Surrogate-model predictions

Migration of the $\mathrm{Mn_{Ga}}$–$\mathrm{Va_{Ga}}$ pair in GaN (P6$_{3}$mc, #186) (wurtzite, q=+1) was studied in ML-predicted DFT-r2SCAN, where its migration barrier equals 2.65 eV.
Within ML-estimated DFT-HSE06, migration of the $\mathrm{Ta_{Si}}$–$\mathrm{Va_{Si}}$ pair in CSi (P6$_{3}$mc, #186) (4H, q=-1) is found to have a migration barrier of 4.79 eV.
Vanadium diffusing interstitially in O$_{3}$Sc$_{2}$ (Ia$\bar{3}$, #206) (bixbyite, q=+3) was studied in surrogate DFT-r2SCAN, where its migration barrier equals 2.09 eV.
Within estimated DFT-r2SCAN, I migration by the vacancy mechanism in ZnSe (F-43m) (zinc-blende, on Se's site, paired with a vacancy of Se, charge +3) is found to have a migration barrier of 1.73 eV.